A fitted model's guesses for materials that may not exist:

Within ML-DFT (r2SCAN), a neutral vacant Cd site in ordered Cd0.8Zn0.2S in R3m (Cd-rich conditions) is found to have a formation energy of 4.0 eV.
Within ML-r²SCAN+rVV10, Y18Te10Pt3S5 in P63/m is found to have a B_0 of 68 GPa.